Rough figures, taken from calculations and perturbed at random

4H-SiC, O on C's site next to P on C's site; approximate HSE06; thermodynamic charge transition level (+3/+1) from the valence band 1.33 eV
m-HfO2, complex of Sc at a site normally held by Hf and the Si-on-Hf substitution at nearest-neighbour separation; approximate HSE06; binding energy (positive if they attract) (Sc_Hf(-1) + Si_Hf(0) → Sc_Hf–Si_Hf(-1)) 0.38 eV
β-Ga2O3, V_Ga-H_i pair; approximate HSE06 (remark: v_Ga–H_i can rearrange into a lower defect; v_Ga can rearrange into a lower defect); E_B (neutral) 3.65 eV
silicon, nearest-neighbour configuration of one Na atom in an interstitial position and a single Al atom replacing Si; approximate HSE06; binding energy in the neutral charge state 1.93 eV
α-quartz SiO2 [P3221], C at a Si site paired with a S_O substitution; approximate HSE06 (remark: C_Si–S_O can rearrange into a lower defect); +1/0 level, VBM-referenced 1.56 eV
wurtzite GaN, interstitial N immediately neighbouring the P_N substitutional defect; approximate HSE06; Fermi-level-dependent binding energy at the conduction band's bottom -0.03 eV